{"compound": "ordered PdSn0.75Ge0.25", "space_group": "Pm", "method": "ML-HSE06", "predicted band-gap energy [eV]": 0.00}
{"compound": "AuTl4F7", "space_group": "P1", "method": "ML-HSE06", "predicted band-gap energy [eV]": 3.03}
{"compound": "ordered Ta0.5Nb0.5Te2", "space_group": "P2/m", "method": "ML-r2SCAN+rVV10", "G-modulus [GPa]": 22.5}
{"compound": "Pb(001) on ThO2(110)", "method": "ML-r2SCAN+rVV10", "remark": "this method failed a lab check", "work of separation W_sep [J m-2]": 0.56}
{"compound": "Bi2Pt2Sc3", "space_group": "Immm", "system": "(114) face", "method": "ML-r2SCAN+rVV10", "workfunction [eV]": 4.03}
{"compound": "Al2Cu2S3Se", "space_group": "C2", "system": "Ti incorporated on the Al sublattice (TiAl)", "method": "ML-HSE06", "remark": "further charges may be stable", "charge-state transition level (0/−) referenced to the VBM [eV]": 2.22}
{"compound": "KHfS2F", "space_group": "P21/m", "system": "Nb on Hf's site", "method": "ML-HSE06", "remark": "further charges may be stable", "charge-state transition level (+/0) referenced to the VBM [eV]": 1.58}
{"compound": "Cd2MgLi4NaS8", "space_group": "Pmn21", "system": "Li vacancy defect (VLi)", "method": "ML-DD-RSH-CAM", "remark": "further charges may be stable", "charge-state transition level (0/−) referenced to the VBM [eV]": 1.05}
{"compound": "SiGe (34.375% Ge)/SiGe (84.375% Ge) heterojunction, strained to Si0.75Ge0.25 (001)", "method": "ML-HSE06 with spin–orbit coupling", "remark": "this method failed a lab check", "valence band lineup (Si0.65625Ge0.34375 measured from Si0.15625Ge0.84375) [eV]": -0.53}
{"compound": "MgBr4·3H2O", "space_group": "P21/c", "method": "ML-r2SCAN+rVV10", "electron effective mass [m_e]": 0.44}
{"compound": "In0.8125Ga0.1875As0.6875P0.3125/In0.625Al0.375As on InP(001)", "method": "ML-HSE06 with spin–orbit coupling", "remark": "this method failed a lab check", "conduction band lineup (In0.625Al0.375As measured from In0.8125Ga0.1875As0.6875P0.3125) [eV]": 0.34}
{"compound": "Bi7Al8NdBa4O28", "space_group": "R32", "method": "ML-r²SCAN", "ε(0)": 14.5}